Learned estimates of DFT results for materials that may not exist (not first-principles results).

ML-HSE06 run on CsAcSnSe3 [P21/m, no. 11] finished: predicted Eg^SOC = 1.64 eV
ML-r2SCAN run on Ca6Pu4Sc3Mn2InO24 [P-1, no. 2] finished: predicted Eg^SOC = 0.51 eV
ML-r2SCAN run on Rh5Ni4Ge10 [P4/mbm, no. 127] finished: predicted Eg^SOC = 0.00 eV
ML-r2SCAN run on Y2HfTi2Cu4Ir3 [F-43m, no. 216] finished: predicted Eg^SOC = 0.00 eV
ML-r2SCAN+U run on Sr3NbRuIrO9 [P-3m1, no. 164] finished: predicted Eg^SOC = 0.16 eV
ML-r2SCAN run on Er4CoPd3Pb2 [P4/mbm] (remark: 4f levels left out) finished: predicted Eg^SOC = 0.00 eV
ML-r2SCAN run on La7NiPt4 [Cm, no. 8] finished: predicted Eg^SOC = 0.00 eV
ML-HSE06 run on Ba7CdAl12O24Se2 [R3m, no. 160] finished: predicted Eg^SOC = 3.53 eV
ML-r2SCAN+rVV10 run on Ba8ScZn3Ga2Sb7 [Amm2, no. 38] finished: predicted Eg^SOC = 0.02 eV
ML-r2SCAN+rVV10 run on GaBrCl [C2/m, no. 12] finished: predicted Eg^SOC = 3.25 eV
ML-r2SCAN+rVV10 run on K2Ag2HgF6 [C2/m, no. 12] finished: predicted Eg^SOC = 1.60 eV
ML-r2SCAN+rVV10 run on ScAg3Te3 [R-3] finished: predicted Eg^SOC = 0.85 eV